Machine-learning estimates, not calculations

Immm K2PtS2(001) on Fm-3m K2SnCl6(100) / ML-predicted r2SCAN+rVV10 / work of separation: 0.41 J/m²
Pnma NdRhO3(100)/Fm-3m CdF2(110) stack / ML-predicted r2SCAN+rVV10 / work of separation: 1.62 J/m²
Fm-3m TaN(100)/P-62m SrP(10-10) stack / ML-predicted r2SCAN+rVV10 (remark: this method failed a lab check: work of separation) / work of separation: 1.58 J/m²
Cmcm ScSi(010)/Fd-3m HfMo2(110) stack / ML-predicted r2SCAN+rVV10 / work of separation: 3.13 J/m²
TiN(001)/CdF2(111) interface / ML-predicted r2SCAN+rVV10 (remark: this method failed a lab check: a work of adhesion's change between two substrates) / work of separation: 1.13 J/m²
Pm-3m CoGa(110)/I222 Ag2BaSnS4(100) stack / ML-predicted r2SCAN+rVV10 (remark: this method failed a lab check: work of separation) / work of separation: 1.23 J/m²
Pm-3n Nb3Au(100)/I4/mmm TiH2(101) stack / ML-predicted r2SCAN+rVV10 / work of separation: 2.99 J/m²
P-62m Pd2Si(10-10)/P63mc CdS(11-20) stack / ML-predicted r2SCAN+rVV10 (remark: this method failed a lab check: work of separation) / work of separation: 1.25 J/m²
Pm-3m LaSn3(110) on Fm-3m CdO(100) / ML-predicted r2SCAN+rVV10 (remark: this method failed a lab check: work of separation) / work of separation: 1.37 J/m²
Fm-3m LaS(100)/Immm Li2PdO2(001) stack / ML-predicted r2SCAN+rVV10 (remark: this method failed a lab check: work of separation) / work of separation: 0.98 J/m²
I41/a SrAu2O4(110)/Cmc21 Al4CO4(110) stack / ML-predicted r2SCAN+rVV10 / work of separation: 1.97 J/m²
P4/mbm Nb3B2(100)/Fddd Ag2SeO4(001) stack / ML-predicted r2SCAN+rVV10 (remark: this method failed a lab check: work of separation) / work of separation: 4.21 J/m²
R-3m PdCoO2(01-12)/Pna21 BeSiN2(010) stack / ML-predicted r2SCAN+rVV10 (remark: this method failed a lab check: work of separation) / work of separation: 1.64 J/m²
Im-3m K(110)/Fm-3m Ni(100) stack / ML-predicted r2SCAN+rVV10 / work of separation: 1.15 J/m²
P6422 TaSi2(10-11) on P63/mmc Zr2InN(10-10) / ML-predicted r2SCAN+rVV10 / work of separation: 1.87 J/m²
Al(001) on HfN(110) (rock salt structure) / ML-predicted r2SCAN+rVV10 (remark: this method has passed no lab check, and failed one on pairs that react) / work of separation: 3.03 J/m²
Pnma Ni3B(010)/P-31c Ti3O(0001) stack / ML-predicted r2SCAN+rVV10 / work of separation: 5.76 J/m²
P-3m1 TiSe2(0001)/P63/mmc Ti(0001) stack / ML-predicted r2SCAN+rVV10 / work of separation: 2.67 J/m²
Pm-3m ScPd3(111)/F-43m SiGe(110) stack / ML-predicted r2SCAN+rVV10 (remark: this method failed a lab check: work of separation) / work of separation: 2.9 J/m²
F-43m BN(110)/Fm-3m RbCl(100) stack / ML-predicted r2SCAN+rVV10 / work of separation: 0.29 J/m²
I4/mcm Hf2Si(211)/Im-3m Ta(110) stack / ML-predicted r2SCAN+rVV10 / work of separation: 4.62 J/m²
C2/m Ni3Sn4(100)/Pm-3m TiRu(110) stack / ML-predicted r2SCAN+rVV10 / work of separation: 3.35 J/m²
P-6m2 LiPd(10-11)/P212121 Ag2GeO3(001) stack / ML-predicted r2SCAN+rVV10 (remark: this method failed a lab check: work of separation) / work of separation: 2.64 J/m²
Pnma PbCl2(001)/F-43m BP(100) stack / ML-predicted r2SCAN+rVV10 / work of separation: 0.32 J/m²